Estimates for ideal, clean interfaces

Fm-3m Al(111) on P-31m PbSb2O6(10-11) was studied in ML-r2SCAN+rVV10 (remark: this method failed a lab check: work of separation), where its separation work equals 2.2 J m⁻².

Within ML-r2SCAN+rVV10, Fm-3m Ir2P(111)/Pm-3m SrTiO3(100) (remark: this method failed a lab check: work of separation) is found to have a separation work of 1.2 J m⁻².

Within ML-r2SCAN+rVV10, P63/mmc Mg(0001) on Pm-3m Ba3SnO(110) is found to have a separation work of 0.7 J m⁻².

Within ML-r2SCAN+rVV10, Cmcm NiB(010) on P3121 BaZnO2(01-12) (remark: this method failed a lab check: work of separation) is found to have a separation work of 1.2 J m⁻².

C2/m NbAs2(10-1) on P63/mmc AuSn(10-10) was studied in ML-r2SCAN+rVV10, where its separation work equals 1.3 J m⁻².

Within ML-r2SCAN+rVV10, Fm-3m Ni(110) on I-42d CuInTe2(110) (remark: this method failed a lab check: work of separation) is found to have a separation work of 2.3 J m⁻².

Within ML-r2SCAN+rVV10, Fm-3m YP(100)/P-3m1 CaMg2Bi2(0001) (remark: this method failed a lab check: work of separation) is found to have a separation work of 1.1 J m⁻².

Within ML-r2SCAN+rVV10, C2/m Ta2Te3(20-1)/Pm-3m Sc3InN(100) is found to have a separation work of 1.3 J m⁻².